## gold(001)/sodium oxide (111) (antifluorite structure) interface
ML-r²SCAN+rVV10 results
remark: this method failed a lab check
contact angle: 120 degrees